V4Mn3Cu (Pmmm) by ML-r2SCAN => ρλ figure of merit along the worst transport axis 13.9 ×10⁻¹⁶ Ω m²
Ba₂PdAl₆ (#164) by ML-r2SCAN => ρλ figure of merit along the worst transport axis 21.9 ×10⁻¹⁶ Ω m²
La3Cu4Sn2 (P-62m) by ML-r2SCAN => ρλ figure of merit along the worst transport axis 35.4 ×10⁻¹⁶ Ω m²
Zn4GaSb5Ru6 (I4mm) by ML-r2SCAN => ρλ figure of merit along the worst transport axis 125 ×10⁻¹⁶ Ω m²